formula; space group; case; functional; remark; result
CoAu₇N₁₆; P4mm, No. 99; -; ML-r2SCAN meta-GGA; -; compression modulus 71 GPa
CaMn₂F₉; P3̄m1, No. 164; (022̄1) face; ML-r2SCAN meta-GGA; -; surface energy per unit area 0.40 J m-2
GaAl₂As₃; Cc, No. 9; As-on-Al antisite defect; ML-r2SCAN with HSE06 band edges; further charges may be stable; transition level ε(+/0) measured from the VBM 1.07 eV
amorphous Ta0.8Sn0.2O1.46N0.63 on Si; -; -; ML-r2SCAN with hybrid band edges; "a learned potential made the glass; this method failed a lab check"; conduction band offset (barrier for electrons) 0.20 eV
K₄SrTaBi₂F₂₃; P1̄, No. 2; -; ML-r2SCAN meta-GGA; -; effective mass of holes 33 m₀
Ga₀.₈₇Ti₀.₁₃O₁.₁₆N₀.₂₇ glass; -; -; an ML model of a learned potential; -; specific mass 4.40 g/cm3
MoNiZn; Cmcm, No. 63; (111) face; ML-r2SCAN meta-GGA; -; work function Φ 4.53 eV
In₂O₃-MgO-Ga₂O₃ glass (molar ratio 36.4:48.5:15.2); -; -; ML-r2SCAN meta-GGA; a learned potential made the glass; static dielectric constant 13.5
Ti5NbC5; Cm; (001) surface; ML-RPBE; -; energy of hydrogen adsorption with the revised Perdew–Burke–Ernzerhof (RPBE) functional -1.09 eV
Imma BaPbO3(110) on I-43d Bi4Si3O12(110); -; -; ML-r2SCAN+rVV10; this method failed a lab check; work of separation (WoS) 1.25 J m-2
Si₀.₈₈Ti₀.₁₂O₁.₀₂N₀.₆₅ glass; -; -; ML-r2SCAN meta-GGA; a learned potential made the glass; formation energy E_f -2.12 eV per atom
I4/mcm Ta2Si(101) on I4/mmm Ba2ZrS4(001); -; -; ML-r2SCAN+rVV10 with HSE06 band edges; this method failed a lab check; electron barrier height -0.85 eV